{"formula": "ZnBe₂Se₃", "sg": "Cc, No. 9", "case": "substitutional scandium impurity at the selenium site (ScSe)", "xc": "ML-r²SCAN with HSE06 band edges", "remark": "further charges may be stable", "(-1/0) acceptor level above the valence band [eV]": 2.24}
{"formula": "copper gallium sulfide", "sg": "I-42d, No. 122", "case": "substitutional magnesium impurity at the gallium site (MgGa)", "xc": "ML-r²SCAN with HSE06 band edges", "remark": "further charges may be stable", "(-1/0) acceptor level above the valence band [eV]": 0.09}